Estimated by a model fitted to DFT

According to ML-predicted r²SCAN+rVV10, α-W(110) with a TiAl3(101) overlayer has a work of separation of 4.28 J/m². At the ML-predicted r²SCAN+rVV10 level, TiAl(101) on VSi2(11−21) (C40 structure) (remark: this method has passed no lab check, and failed one on pairs that react) shows a work of separation of 3.53 J/m². According to ML-predicted r²SCAN+rVV10, Sn(101) with a BaNb4O6(100) overlayer has a work of separation of 1.59 J/m². At the ML-predicted r²SCAN+rVV10 level, TlAsS2(001) with a Cu2GeTe3(010) overlayer (remark: this method failed a lab check: work of separation) shows a work of separation of 0.33 J/m². According to ML-predicted r²SCAN+rVV10, P-3m1 Co2AlSi2(0001) on Fm-3m K2O(111) (remark: this method failed a lab check: work of separation) has a work of separation of 0.65 J/m². At the ML-predicted r²SCAN+rVV10 level, P21/c La2SiO5(010) on C2/c Nb2O5(001) shows a work of separation of 1.46 J/m². According to ML-predicted r²SCAN+rVV10, Ni(111) on MgO(001) (rock salt structure) (remark: this method failed a lab check: a work of adhesion's change between two substrates) has a work of separation of 1.12 J/m². At the ML-predicted r²SCAN+rVV10 level, CuPd(110) on TiO2(101) (anatase type) (remark: this method failed a lab check: a work of adhesion's change between two substrates) shows a work of separation of 0.95 J/m². At the ML-predicted r²SCAN+rVV10 level, P63/mmc Co(0001) on P-3m1 Hf2N2S(01-11) (remark: this method failed a lab check: work of separation) shows a work of separation of 2.13 J/m². According to ML-predicted r²SCAN+rVV10, KLaTe2(10-14) with a TiAl(101) overlayer (remark: this method failed a lab check: work of separation) has a work of separation of 1.12 J/m². According to ML-predicted r²SCAN+rVV10, TiSi2(010) (Fddd) with a ScPt3(111) overlayer has a work of separation of 3.86 J/m². According to ML-predicted r²SCAN+rVV10, Cu(100) with a MgCu2(100) overlayer has a work of separation of 3.2 J/m².